# Surrogate-model predictions for possibly hypothetical materials (not calculations)

We ran an ML model of a learned potential on amorphous Si0.72Ta0.28OxNy (N/(N+O) = 0.05) and found that its mass density ρm is 3.6 g cm⁻³.
We ran ML-r²SCAN on La2Zn6SbTe3Au4 (space group Pmma) and found that its ωp is 3.2 eV.
We ran ML-r²SCAN+U on Ti2NbO5 (space group P-1) and found that its conduction-band effective mass is 2.8 m_0.
We ran ML-HSE06 + spin-orbit coupling on the In0.25Ga0.75As0.125P0.875/AlAs1−xPx (x = 0.5) heterojunction, pseudomorphic on GaAs0.25P0.75(001) (remark: this method failed a lab check) and found that its conduction band offset ΔEc (positive if lower in In0.25Ga0.75As0.125P0.875) is -0.5 eV.
We ran ML-HSE06 + spin-orbit coupling on Si0.25Ge0.75/In0.6875Ga0.3125P on ZnSe(001) (remark: this method failed a lab check) and found that its conduction band offset ΔEc (positive if lower in Si0.25Ge0.75) is 0.0 eV.
When the P–Ta exchange defect in TaP2 (space group Cmc2_1) (charge: 0) is calculated with ML-r²SCAN, the formation energy of a pair of neighbouring anti-site defects is 4.9 eV.
When CaFeSnGe2B4 (space group P-6m2) is calculated with ML-GGA-PBEsol, the shear modulus of elasticity is 68 GPa.
We ran ML-r²SCAN on the (10-11) surface of LiAl (space group P-6m2) and found that its Ead of O using r²SCAN is -2.2 eV.
When a missing S atom in HgAl2Te3S (space group P1) (growth conditions most conducive to defect formation) is calculated with ML-r²SCAN+rVV10 with HSE06 band edges (remark: further charges may be stable), the formation energy with the Fermi level at midgap is 1.4 eV.
When the Fe3Al2Si4 (001) (Cmcm)/Ge (110) (Fd-3m) interface, coincidence cell 2 is calculated with ML-r²SCAN+rVV10 (remark: this method failed a lab check), the ideal work of separation is 2.5 J/m².
We ran ML-r²SCAN with HSE06 band edges on the NbRh3/6H-SiC (0001) interface (remark: this method failed a lab check) and found that its electron barrier height is 1.5 eV.
When the PtZn/AlAs (001) interface is calculated with ML-r²SCAN, the interface energy E_int is 0.6 J/m².
When P63mc Ru7B3(10-10) on Fm-3m Cs2GeF6(111) is calculated with ML-r²SCAN+rVV10 with HSE06 band edges (remark: this method failed a lab check), the electron barrier height is 2.3 eV.
When amorphous Pt44Ti19Zr37 is calculated with ML-r²SCAN (remark: a learned potential made the glass), the ΔE_form is -0.8 eV atom⁻¹.
We ran ML-r²SCAN+rVV10 on the (001) surface plane of Pb6O4(AlO3)(NO3) (space group Pmmn) (from the bulk band edges) and found that its ionisation energy is 5.5 eV.
When the (107) surface plane of Fr2RbH3 (space group I4/mmm) is calculated with ML-r²SCAN, the ionisation energy is 3.2 eV.
When Ba3TiGaC2N2 (space group P1) is calculated with ML-r²SCAN+rVV10, the bulk modulus B is 49 GPa.
When the MgS1−xTex (x = 0.8125)/InSb heterojunction, pseudomorphic on CdTe(001) is calculated with ML-HSE06 + spin-orbit coupling (remark: this method failed a lab check), the valence band offset ΔEv (positive if lower in InSb) is -1.4 eV.
When β-AlGaO3/β-Al0.25In0.25Ga1.5O3 on β-Ga2O3(001) is calculated with an ML model of a dielectric-dependent hybrid + spin-orbit coupling (remark: this method failed a lab check), the conduction band offset ΔEc (positive if lower in β-AlGaO3) is -0.9 eV.
We ran ML-r²SCAN+rVV10 on amorphous Nb18Se39Zr43 (remark: a learned potential made the glass) and found that its material density is 6.4 g cm⁻³.
We ran ML-DD-RSH-CAM on In on N's site in Zn2SnSiN4 (space group Pmn21) (remark: further charges may be stable) and found that its (0/-1) defect level above the top of the valence band is 2.9 eV.
We ran ML-r²SCAN on the (010) surface plane of TaZnAl (space group Amm2) and found that its workfunction is 4.5 eV.
We ran ML-r²SCAN+rVV10 on the (111) surface of GeSbS (space group Im-3m) and found that its workfunction is 4.7 eV.
When the (0001) surface plane of Rb2LiAg3F12 (space group R-3) is calculated with ML-r²SCAN+rVV10, the surface energy σ is 0.2 J/m².
We ran ML-r²SCAN on a dilute Sb solute in Ca (space group Im-3m) and found that its enthalpy of solution from the pure element is -2.2 eV.
When Sn-site Sb in inverse spinel Zn2SnO4 (space group P4_122) (growth conditions most conducive to defect formation) is calculated with ML-r²SCAN with HSE06 band edges (remark: further charges may be stable), the formation energy with the Fermi level at midgap is -1.3 eV.
When Al-site Zn in Al2GeTe (space group I-42d) is calculated with an ML model of the study of a defect (r²SCAN+rVV10, against HSE06's band edges) (remark: further charges may be stable), the defect formation enthalpy at mid-gap EF under the growth conditions most favourable to the defect is 0.4 eV.
We ran ML-r²SCAN+rVV10 on RuWO4N (space group C2) and found that its conduction-band effective mass is 1.3 m_0.
We ran ML-HSE on amorphous Si0.75Mg0.25O1.75 (remark: a learned potential made the glass) and found that its predicted energy gap including band tails is 5.6 eV.
We ran ML-r²SCAN on the W/β-Ga2O3 (010) interface and found that its interface energy E_int is 2.0 J/m².
When Mn3Pt4Fe (space group P4/mmm) is calculated with ML-r²SCAN, the shear modulus of elasticity is 91 GPa.
We ran ML-r²SCAN on the (10-1) surface plane of Ba3GaAu3 (space group C2/m) and found that its workfunction is 2.3 eV.